Estimates, from a fitted model

For each compound: ML-estimated coefficient of linear thermal expansion [×10⁻⁶ K⁻¹]; ML-estimated melting point [K]; ML-estimated compression modulus [gigapascals]; ML-estimated atomic volume [Å³/atom]; ML-estimated highest phonon frequency [cm⁻¹]
O1 Sn4 17 624 54 24.1 254
Ti<sub>3</sub>Pt<sub>0.9</sub>Au<sub>0.1</sub> 11 1764 164 16.00 324
KAsHO3F 27 740 28.2 14.34 1776
Ca1 F8 Ir1 Mn1 17 892 27.8 13.99 645
BiH<sub>2</sub>C<sub>2</sub>INCl<sub>3</sub> 26 501 13.6 21.1 2487
Mg0.06In0.94 27 425 40.6 26.1 156
ErNO4 14 1180 90 11.81 1345
Cd<sub>0.14</sub>Mg<sub>0.86</sub>CO<sub>3</sub> 12 1283 109 9.78 1521